Surrogate-model predictions

compound & method & remark & result \\
\hline
Pmmn Ag3Sn(001) on I4/mmm HfH2(101) & surrogate r2SCAN+rVV10 & - & work per unit area to separate the interface into two free surfaces 1.72 J/m^2 \\
cubic Na(110)/cubic HfRu(111) stack & surrogate r2SCAN+rVV10 & - & work per unit area to separate the interface into two free surfaces 1.48 J/m^2 \\
tetragonal RuO$_{2}$(101)/hexagonal La$_{10}$Si$_{8}$O$_{3}$(10-10) stack & surrogate r2SCAN+rVV10 & - & work per unit area to separate the interface into two free surfaces 3.03 J/m^2 \\
Pt3Sn(111) on Ta2O5(100) (B-type pentoxide structure) & surrogate r2SCAN+rVV10 & this method failed a lab check: a work of adhesion's change between two substrates & reversible work per unit area to separate the interface into two free surfaces 0.92 J/m^2 \\
tetragonal CuGaS$_{2}$(101)/orthorhombic AlInN$_{2}$(100) [wurtzite (11-20)] stack & surrogate r2SCAN+rVV10 & - & work per unit area to separate the interface into two free surfaces 1.31 J/m^2 \\
cubic Ag(100)/rhombohedral PdCoO$_{2}$(0001) stack & surrogate r2SCAN+rVV10 & - & work per unit area to separate the interface into two free surfaces 3.23 J/m^2 \\
cubic TmTl(110)/cubic ScAs(100) stack & surrogate r2SCAN+rVV10 & - & work per unit area to separate the interface into two free surfaces 1.51 J/m^2 \\
cubic Au(111)/cubic MgRh$_{2}$O$_{4}$(111) stack & surrogate r2SCAN+rVV10 & this method failed a lab check: work of separation & work per unit area to separate the interface into two free surfaces 1.83 J/m^2 \\
Pnma CaZrO3(100) on P63/mmc WS2(0001) & surrogate r2SCAN+rVV10 & - & work per unit area to separate the interface into two free surfaces 0.4 J/m^2 \\
hexagonal V$_{2}$AlC(0001)/trigonal SrGeTeO$_{6}$(11-20) stack & surrogate r2SCAN+rVV10 & this method failed a lab check: work of separation & work per unit area to separate the interface into two free surfaces 4.73 J/m^2 \\
hexagonal Zr$_{5}$Si$_{3}$(0001)/hexagonal HfB$_{2}$(0001) stack & surrogate r2SCAN+rVV10 & - & work per unit area to separate the interface into two free surfaces 4.74 J/m^2 \\
Pm-3m TiIr3(110) on Pnma Ca3SiO(001) & surrogate r2SCAN+rVV10 & this method failed a lab check: work of separation & work per unit area to separate the interface into two free surfaces 2.71 J/m^2 \\
cubic Au(100)/tetragonal CuPN$_{2}$(101) stack & surrogate r2SCAN+rVV10 & this method failed a lab check: work of separation & work per unit area to separate the interface into two free surfaces 2.01 J/m^2 \\
P42/mnm MgSb2O6(100) on P212121 BeO2H2(001) & surrogate r2SCAN+rVV10 & - & work per unit area to separate the interface into two free surfaces 1.57 J/m^2 \\
cubic TiRu(100)/hexagonal BaAgP(0001) stack & surrogate r2SCAN+rVV10 & this method failed a lab check: work of separation & work per unit area to separate the interface into two free surfaces 1.07 J/m^2 \\
P4/mmm TiAlN2(110) [rock salt (100)] on F-43m TiPtGe(100) & surrogate r2SCAN+rVV10 & this method failed a lab check: work of separation & work per unit area to separate the interface into two free surfaces 1.86 J/m^2 \\
cubic ZrRu(111)/rhombohedral RbSmO$_{2}$(0001) stack & surrogate r2SCAN+rVV10 & this method failed a lab check: work of separation & work per unit area to separate the interface into two free surfaces 0.58 J/m^2 \\
cubic Bi$_{2}$Ir$_{2}$O$_{7}$(100)/tetragonal Rb$_{2}$CaH$_{4}$(001) stack & surrogate r2SCAN+rVV10 & this method failed a lab check: work of separation & work per unit area to separate the interface into two free surfaces 0.67 J/m^2 \\
cubic HoRh(110)/orthorhombic Ag$_{2}$SiO$_{3}$(010) stack & surrogate r2SCAN+rVV10 & this method failed a lab check: work of separation & work per unit area to separate the interface into two free surfaces 3.03 J/m^2 \\
cubic LuRh$_{2}$(110)/cubic PbSe(100) stack & surrogate r2SCAN+rVV10 & this method failed a lab check: work of separation & work per unit area to separate the interface into two free surfaces 1.91 J/m^2 \\
I4/mmm In(001) on I4/mmm Gd2BiO2(001) & surrogate r2SCAN+rVV10 & - & work per unit area to separate the interface into two free surfaces 1.73 J/m^2 \\
orthorhombic MgGeN$_{2}$(010)/orthorhombic MgNb$_{2}$O$_{6}$(100) stack & surrogate r2SCAN+rVV10 & - & work per unit area to separate the interface into two free surfaces 1.51 J/m^2 \\
cubic YRh$_{2}$(110)/tetragonal Pd$_{4}$Se(100) stack & surrogate r2SCAN+rVV10 & - & work per unit area to separate the interface into two free surfaces 3.93 J/m^2 \\
orthorhombic Pt$_{2}$Ge$_{3}$(001)/orthorhombic PdSi(101) stack & surrogate r2SCAN+rVV10 & - & work per unit area to separate the interface into two free surfaces 2.15 J/m^2 \\